the calcium vanadium sulfide CaVS3 -> ML-estimated fundamental gap: 1.51 eV
Q: What is the ML-estimated band gap of the terbium tin sulfide Tb2Sn2S7?
A: 1.65 electron-volts.
Sample: RbInO2 (Cmce). Known ML-estimated bandgap: 3.36 eV.
Mg0.3Zn0.7Te? ML-estimated band gap is 2.4 electron volts.
AgAlP2S6 / ML-estimated band gap / 2.63 eV
material=monoclinic AlSe0.3Te0.7 (space group No. 12), property=ML-estimated E_g, value=2.89 eV
Parameter used for the sodium gallium sulfide NaGaS2 — ML-estimated band-gap energy: 3.6 eV
The ML-estimated band gap energy of the mercury bismuth bromide Hg4Bi2Br3, for what it's worth, is 0.69 eV.
Answer: the room-temperature ML-estimated band gap of the erbium neodymium vanadium oxide Er0.28Nd0.72VO4 is 3.55 electron-volts.
In the bismuth indium selenide Bi0.9In1.1Se3, ML-estimated band gap E_g is 0.8 electronvolts.
cubic CsSn0.75Ge0.25Br3 (No. 221)    ML-estimated bandgap    1.91 eV
Properties of AsCuHgS3
ML-estimated fundamental band gap: 1.7 eV